Source of all values: a machine-learned model estimating the named method's output, not calculations or measurements. Some random noise has been added.

For the binding energy of substitutional Fe on the Be site next to Ti at a site normally held by Be in wurtzite BeO (remark: all defects neutral), ML-HSE06 yields about 0.9 eV.
Within ML-HSE06, the defect-pair binding energy (all species neutral, positive for attraction) for the first-neighbour pair formed by the O monovacancy and Ti substituting for Hf in HfO2 (P21/c) comes to about 0.28 eV.
The value we adopt for the ML-HSE06 binding energy (energy released when two neutral defects form a neutral pair) of the nearest-neighbour pair of an extra Zr atom between lattice sites and a vacancy left by a missing O atom in monoclinic ZrO2 is 0.87 eV.
The predicted defect-pair binding energy for a single S adatom next to one C atom adsorbed on the sheet in monolayer WS2 (remark: all defects neutral), using ML-HSE06, is 1.4 eV.
